Estimated by a model fitted to DFT

compound & functional & work of separation per unit area [J/m^2] \\
\hline
P6222 TaGe2(10-11) on Pm-3m ThTe(111) & ML-r2SCAN+rVV10 & 2.9 \\
Cmcm SnSe(010) on P-3m1 Ba5Nb4O15(0001) & ML-r2SCAN+rVV10 & 0.44 \\
film of cubic AuZn (100) on hexagonal NbN (10$\bar{1}$0) & ML-r2SCAN+rVV10 & 1.92 \\
film of hexagonal Hf$_5$Si$_3$ (10$\bar{1}$0) on tetragonal TiAl$_3$ (001) & ML-r2SCAN+rVV10 & 3.86 \\